Y6Cu23 in Fm-3m, No. 225 was studied in ML-r²SCAN, where its rms Fermi velocity equals 3.48 ×10⁵ m/s.